Estimates for ideal, clean interfaces

1. Pm-3m YPd3(100) on Cmcm ZrGe2(001): ML-estimated r2SCAN+rVV10 W_sep 3.12 J m-2
2. cubic MgAu(111)/orthorhombic ScGe(010) stack: ML-estimated r2SCAN+rVV10 W_sep 1.97 J m-2
3. cubic V3Ge(111)/hexagonal K3As(10-10) stack: ML-estimated r2SCAN+rVV10 (remark: this method failed a lab check: work of separation) W_sep 1.03 J m-2
4. GdFeO3-type SrRuO3(100)/3C-Ag(110) stack: ML-estimated r2SCAN+rVV10 W_sep 1.34 J m-2